Estimates for ideal, clean interfaces

surrogate r²SCAN+rVV10 predicts that C2/c Cu6Sn5(100) on P-3m1 Ba3MgNb2O9(11-20) (remark: this method failed a lab check: work of separation) has an interface separation energy of 0.9 J m-2. surrogate r²SCAN+rVV10 gives a Ba (110)/MoO2 (−101) stack (remark: this method has passed no lab check, and failed one on pairs that react) a work of interfacial separation per unit area of 2.2 J m-2. surrogate r²SCAN+rVV10 gives a film of hexagonal Ti (0001) on hexagonal Nb4AlC3 (0001) an interface separation energy of 4.6 J m-2. surrogate r²SCAN+rVV10 gives a film of hexagonal Tm (10-10) on hexagonal MnTe (10-10) (remark: this method failed a lab check: work of separation) an interface separation energy of 1.9 J m-2. surrogate r²SCAN+rVV10 predicts that a film of tetragonal Ga2AsP (100) [zincblende (110)] on orthorhombic BiNbO4 (010) has an interface separation energy of 0.5 J m-2. surrogate r²SCAN+rVV10 predicts that Pnma Ir3Si4(100) on P63/mmc Ho(10-10) has an interface separation energy of 4 J m-2. surrogate r²SCAN+rVV10 gives a film of trigonal CaCd2Sb2 (01-11) on tetragonal CdZnTe2 (001) [zincblende (100)] an interface separation energy of 0.3 J m-2. surrogate r²SCAN+rVV10 predicts that a film of tetragonal Cu2CdSiTe4 (001) on cubic PbTiO3 (100) has an interface separation energy of 0.6 J m-2. surrogate r²SCAN+rVV10 gives a film of cubic Mo3Al2C (110) on rhombohedral Pt2Te3 (0001) an interface separation energy of 1.5 J m-2. surrogate r²SCAN+rVV10 predicts that a film of rhombohedral TeO3 (11-20) on tetragonal HfO2 (100) has an interface separation energy of 1.8 J m-2. surrogate r²SCAN+rVV10 gives a film of cubic LaSe (100) on tetragonal Ti5Si4 (001) an interface separation energy of 1.6 J m-2. surrogate r²SCAN+rVV10 gives a film of monoclinic Ni3Sn4 (001) on rhombohedral GaGeTe (0001) (remark: this method failed a lab check: work of separation) an interface separation energy of 0.4 J m-2. surrogate r²SCAN+rVV10 predicts that CuPd(110) on Sr2TiO4(001) (K2NiF4 structure) (remark: this method failed a lab check: a work of adhesion's change between two substrates) has a work of interfacial separation per unit area of 1.1 J m-2. surrogate r²SCAN+rVV10 gives a film of trigonal Sm2O2S (0001) on tetragonal HfSiO4 (101) an interface separation energy of 1.7 J m-2. surrogate r²SCAN+rVV10 gives a film of cubic Cu3Au (100) on hexagonal NiSb (10-11) an interface separation energy of 2.8 J m-2. surrogate r²SCAN+rVV10 predicts that Fm-3m Ni(111) on Fm-3m K2S(110) (remark: this method failed a lab check: work of separation) has an interface separation energy of 1 J m-2. surrogate r²SCAN+rVV10 gives a film of orthorhombic V2C (110) on cubic TiC (100) an interface separation energy of 3.6 J m-2. surrogate r²SCAN+rVV10 gives a film of orthorhombic InBr (010) on trigonal GeO2 (10-11) an interface separation energy of 0.8 J m-2. surrogate r²SCAN+rVV10 gives Fm-3m Co(100) on P4/mbm Hf3Si2(100) an interface separation energy of 4.3 J m-2. surrogate r²SCAN+rVV10 gives a film of orthorhombic Nb2C (100) on cubic HfN (100) an interface separation energy of 3.3 J m-2. surrogate r²SCAN+rVV10 predicts that P6/mmm SrPd5(11-21) on I-42d CdGeAs2(110) (remark: this method failed a lab check: work of separation) has an interface separation energy of 2.2 J m-2. surrogate r²SCAN+rVV10 gives a film of cubic Pt (111) on cubic CdTe (110) (remark: this method failed a lab check: work of separation) an interface separation energy of 1.6 J m-2. surrogate r²SCAN+rVV10 predicts that a film of rhombohedral Al4C3 (0001) on tetragonal ZrSiO4 (100) has an interface separation energy of 1.1 J m-2. surrogate r²SCAN+rVV10 predicts that a film of cubic HoTl (111) on tetragonal WSi2 (110) has an interface separation energy of 2.7 J m-2.